Estimates for ideal, clean interfaces

Ag2SO4 (011) (Fddd) on a LaRhO3 (001) (Pnma) substrate / ML-predicted r2SCAN+rVV10 / work of separation: 1.35 J/m²
P-4m2 AlInP2(100) [zincblende (110)] on R-3m KErS2(10-14) / ML-predicted r2SCAN+rVV10 / work of separation: 0.73 J/m²
HfTe5 (010) (Cmcm) on a CaAgP (10-10) (P-62m) substrate / ML-predicted r2SCAN+rVV10 (remark: this method failed a lab check: work of separation) / work of separation: 0.76 J/m²
ScRh3 (100) (Pm-3m) on an As (0001) (R-3m) substrate / ML-predicted r2SCAN+rVV10 / work of separation: 2.73 J/m²
Ir (111) in contact with LaB6 (111) (calcium hexaboride type) / ML-predicted r2SCAN+rVV10 (remark: this method has passed no lab check, and failed one on pairs that react) / work of separation: 3.33 J/m²
Pd3Te2 (010) (Cmcm) on a Pt2Si (112) (I4/mmm) substrate / ML-predicted r2SCAN+rVV10 / work of separation: 2.32 J/m²
AgI (110) (F-43m) on a WSe2 (0001) (P63/mmc) substrate / ML-predicted r2SCAN+rVV10 / work of separation: 0.23 J/m²
PrPt2 (110) (Fd-3m) on a NaCl (110) (Fm-3m) substrate / ML-predicted r2SCAN+rVV10 (remark: this method failed a lab check: work of separation) / work of separation: 0.85 J/m²